{"compound": "RhCuZn5 (112)", "space_group": "P4/mmm, #123", "method": "ML-r2SCAN", "work function Φ [eV]": 4.6}
{"compound": "ScTi2AuN (104)", "space_group": "P4/mmm, #123", "method": "ML-r2SCAN", "work function Φ [eV]": 3.4}
{"compound": "SrPdTe (0001)", "space_group": "P63/mmc, #194", "method": "ML-r2SCAN", "work function Φ [eV]": 1.7}
{"compound": "NdAs2B2 (001)", "space_group": "I4/mmm, #139", "method": "ML-r2SCAN", "work function Φ [eV]": 4.7}
{"compound": "Hf3Nb2Ga3 (0001)", "space_group": "P63/mcm, #193", "method": "ML-r2SCAN", "work function Φ [eV]": 3.6}
{"compound": "Hf3WC4 (11-20)", "space_group": "R-3m, #166", "method": "ML-r2SCAN", "work function Φ [eV]": 3.7}
{"compound": "Zr5Mn4Pd (201)", "space_group": "P4/mmm, #123", "method": "ML-r2SCAN", "work function Φ [eV]": 3.7}
{"compound": "Sc3BeB3S (01-14)", "space_group": "P3m1, #156", "method": "ML-r2SCAN", "work function Φ [eV]": 3.5}
{"compound": "ordered Mg0.5Cd0.5Sn (111)", "space_group": "P4/mmm, #123", "method": "ML-r2SCAN", "work function Φ [eV]": 4.0}
{"compound": "Y2GeSi", "space_group": "P21/m", "system": "(20-1) surface", "method": "ML-PBEsol", "work function Φ [eV]": 3.0}
{"compound": "Ni3Pd4In7 (010)", "space_group": "C2/m, #12", "method": "ML-r²SCAN+rVV10", "work function Φ [eV]": 4.5}
{"compound": "LiSBi", "space_group": "Pnma", "system": "(301) surface", "method": "ML-r²SCAN+D4", "work function Φ [eV]": 4.0}